Estimates, from a fitted model

Hi all, just a reminder that the ML-estimated total thermal conductivity of LaSi₃Rh₅ [Cmcm] is 31.5 W/(m K).